Machine-learning estimates, not calculations

wurtzite GaN, Al_Ga substitution next to Na replacing a Ga atom / estimated HSE06 / binding energy (positive if they attract) (Al_Ga(0) + Na_Ga(-1) → Al_Ga–Na_Ga(-1)) 0.09 eV
zinc-blende InP, B_In-Mg_In pair / ML-predicted HSE06 / binding energy associated with B_In(0) + Mg_In(-1) → B_In–Mg_In(-1) 0.02 eV
monoclinic ZrO2, single Si atom replacing O paired with Na at a site normally held by Zr at nearest-neighbour distance / ML-HSE06 (remark: shallow levels aren't counted) / distance of the -4/-5 level below the conduction band 0.89 eV
zinc-blende GaAs, vacancy of Ga next to interstitial Cr / ML-predicted HSE06 / binding energy of the pair in charge state 0 1.93 eV
zinc-blende ZnTe, nearest-neighbor pair of an extra, interstitial F atom and a Si atom occupying a Te site / ML-estimated HSE06 / energy lowering upon pairing, Si_Te(0) + F_i(-1) → Si_Te–F_i(-1) 0.69 eV
h-BN, boron in place of one nitrogen atom beside substitutional arsenic on the nitrogen sublattice / estimated HSE06 / binding energy with pair and constituents neutral 1.18 eV
α-quartz SiO2, B_Si-Cu_i pair / surrogate HSE06 / binding energy in the neutral charge state 6.24 eV
4H-SiC, first-neighbour pair formed by the K_Si substitutional defect and Be occupying one Si site / surrogate HSE06 / binding energy when E_F lies at mid-gap 0.77 eV
m-HfO2, Cu interstitial next to interstitial F / estimated HSE06 (remark: shallow levels aren't counted) / thermodynamic +2/+1 level above the valence band 0.99 eV
θ-Al2O3, Be_Al-Cu_i pair / ML-estimated HSE06 / binding energy (positive if they attract) (Fermi level at the conduction band's bottom) 0.1 eV
cubic Y2O3 (Ia-3), W_Y-O_i complex / ML-HSE06 (remark: shallow levels aren't counted) / transition level below conduction band (+3/+1) 4.65 eV
cubic GaSb, nearest-neighbor pair of In in place of one Ga atom and F on the Sb site / estimated HSE06 (remark: shallow levels aren't counted) / +1/0 charge-state transition energy above the VBM 0.2 eV
zinc-blende GaP (F-43m), substitutional La on the Ga sublattice paired with a V_P vacancy / ML-predicted HSE06 / binding energy (Fermi level at the conduction band's bottom) 1.24 eV
cuprite Cu2O, C atom occupying a Cu site next to P replacing an O atom / ML-HSE06 (remark: shallow levels aren't counted) / transition level above valence band (0/-1) 1.88 eV
anatase TiO2, Fe on Ti's site next to Nb on Ti's site / ML-estimated HSE06 (remark: shallow levels aren't counted) / thermodynamic +1/0 level above the valence band 1.38 eV
diamond, H_i-Li_i pair / ML-HSE06 (remark: shallow levels aren't counted) / position of the +1/0 level above the VBM 1.86 eV
Si3N4, interstitially diffusing Fe carrying total charge +3, β-phase / surrogate HSE06 / migration barrier 0.28 eV
2H-AlN, first-neighbour pair formed by the O_N substitutional defect and one C atom in an interstitial position / ML-predicted HSE06 / neutral complex dissociation energy 3.21 eV
2H-WS2 (P63/mmc), vacancy on the S sublattice immediately neighbouring a single F atom replacing S / ML-predicted HSE06 / complex binding energy for total charge -1 0.29 eV
Si (Fd-3m), B substituting Si and migrating via a Si vacancy in charge state +1, diamond-cubic / ML-predicted HSE06 / migration barrier 2.21 eV
Si2N2O, interstitial C atom [0], orthorhombic / ML-estimated r2SCAN / migration barrier 2.08 eV
germanium, nearest-neighbour pair of the Ga-on-Ge substitution and Ba substituting for Ge / estimated HSE06 (remark: shallow levels aren't counted) / 0/-1 level, VBM-referenced 0.39 eV
rock-salt MgO, Mn_i interstitial beside sulfur at an oxygen site / surrogate HSE06 (remark: shallow levels aren't counted) / energy of the +3/+2 transition below the conduction band bottom 4.74 eV
bixbyite In2O3 (Ia-3), Be_In-Be_In complex / estimated HSE06 / binding energy (positive if they attract) (Be_In(-1) + Be_In(0) → Be_In–Be_In(-1)) 0.4 eV